Estimates for ideal, clean interfaces

ML-predicted r²SCAN+rVV10 run on CdZnTe2(112) [P-4m2] [zincblende (110)]/RbI(110) [Fm-3m] interface finished: ideal work of separation = 0.2 J/m^2
ML-predicted r²SCAN+rVV10 run on K(110) on LaScO3(001) (orthorhombic perovskite structure) (remark: this method failed a lab check: a work of adhesion's change between two substrates) finished: ideal work of separation = 0.5 J/m^2
ML-predicted r²SCAN+rVV10 run on AuSn4(010) [Ccce]/P(010) [Cmce] interface (remark: this method failed a lab check: work of separation) finished: ideal work of separation = 0.4 J/m^2
ML-predicted r²SCAN+rVV10 run on KMgF3(100) [Pm-3m]/HgI2(001) [P4_2/nmc] interface finished: ideal work of separation = 0.2 J/m^2
ML-predicted r²SCAN+rVV10 run on Fm-3m TaN(100) on I41/amd Zr9S2(001) finished: ideal work of separation = 3.4 J/m^2
ML-predicted r²SCAN+rVV10 run on TaNi2(001) [I4/mmm]/Sb2Te(0001) [P-3m1] interface finished: ideal work of separation = 1.9 J/m^2
ML-predicted r²SCAN+rVV10 run on TbHg(110) [Pm-3m]/Cu3Ge(100) [Pmmn] interface finished: ideal work of separation = 2.3 J/m^2
ML-predicted r²SCAN+rVV10 run on Zr(10-10) [P6_3/mmc]/Ba2ZnSb2(010) [Ibam] interface (remark: this method failed a lab check: work of separation) finished: ideal work of separation = 1.5 J/m^2
ML-predicted r²SCAN+rVV10 run on I41/amd Sn(110) on R3m Sb2TeSe2(0001) (remark: this method failed a lab check: work of separation) finished: ideal work of separation = 0.4 J/m^2
ML-predicted r²SCAN+rVV10 run on RuB2(001) [Pmmn]/Ir(111) [Fm-3m] interface finished: ideal work of separation = 3.8 J/m^2
ML-predicted r²SCAN+rVV10 run on SnSe(010) [Cmcm]/Ga2O3(10-11) [R-3c] interface finished: ideal work of separation = 0.6 J/m^2
ML-predicted r²SCAN+rVV10 run on BaO(100) [Fm-3m]/ZnGa2Te4(100) [I-4] interface finished: ideal work of separation = 0.3 J/m^2